Surrogate-model predictions for real and hypothetical materials (not calculations)

At the ML model of a learned potential level, Se-Ge-Sb glass (17 at.% Ge and 9 at.% Sb, balance Se) shows a density of 4.27 g/cc.
At the ML model of a learned potential level, S-Ga-Sb-Si glass (13 at.% Ga, 8 at.% Sb and 7 at.% Si, balance S) shows a density of 2.74 g/cc.
According to an ML model of a learned potential, amorphous Si53As37Sc10 oxide has a density of 2.77 g/cc.
At the ML model of a learned potential level, amorphous Si80Al11Y9 oxide shows a density of 2.46 g/cc.